# Values estimated by a neural network

According to ML-r2SCAN meta-GGA, the AlN(0001)–Ni5Ga3 interface has an interface energy of 2.1 J/m².

At the ML-HSE06 hybrid DFT level, monoclinic Sr2CaZnO4 (C2/m, No. 12) shows an electronic permittivity of 3.5.